- Zn4Mg7Sr3 [C2/m]: ML-r²SCAN minimum unscreened plasma energy over polarizations 3.38 eV
- MgPaAl4 [Pmma]: ML-r²SCAN square root of the mean-square Fermi velocity 3.87 ×10⁵ m/s
- Ba6Ca2Al4Cu3PPd6 [C2]: ML-r²SCAN universal anisotropy 0.66
- GdNaSe2 [R-3m], for T = 300 K: ML-r2SCAN+rVV10 constant-volume volumetric heat capacity ρc_v 1.56 MJ/(m³ K)